Predictions of a model fitted to DFT for known or invented materials.

With ML-r²SCAN, we obtain for Ba₅In intermetallic in P4/mmm an RMS Fermi velocity of 3.19 ×10⁵ m/s. With ML-r²SCAN, we obtain for the lanthanum gallium titanium nitride La₄GaTiN in Cmcm an RMS Fermi velocity of 2.37 ×10⁵ m/s. Calculations on Ba₁₂Si₆Sb₄Au₃ in P2₁/m with ML-r²SCAN yield an RMS Fermi velocity of 2.26 ×10⁵ m/s. With ML-r²SCAN, we obtain for Mg₆InGa₂ intermetallic in R3m an RMS Fermi velocity of 8.4 ×10⁵ m/s. Calculations on MgZr₆Pd₅ intermetallic in Immm with ML-r²SCAN yield an RMS Fermi velocity of 3.03 ×10⁵ m/s. With ML-r²SCAN, we obtain for Sr₅Mg₄Cu intermetallic in P4/mmm an RMS Fermi velocity of 5.23 ×10⁵ m/s. With ML-r²SCAN, we obtain for CeTi6Se12 in C2/m an RMS Fermi velocity of 2.03 ×10⁵ m/s. Calculations on Ni₂PdIn₄ intermetallic in I4/mmm with ML-r²SCAN yield an RMS Fermi velocity of 7.76 ×10⁵ m/s. Calculations on the scandium vanadium oxide ScV₂O₄ in Fd-3m with ML-r²SCAN+U yield an RMS Fermi velocity of 1.25 ×10⁵ m/s. With ML-r²SCAN, we obtain for SrGe₂Ru₄ in Cmmm an RMS Fermi velocity of 3.77 ×10⁵ m/s. Calculations on Ti₂NiAg intermetallic in P2₁/m with ML-r²SCAN yield an RMS Fermi velocity of 2.61 ×10⁵ m/s. Calculations on Y₂TiPd₃In₄ intermetallic in R3 with ML-r²SCAN yield an RMS Fermi velocity of 3.20 ×10⁵ m/s.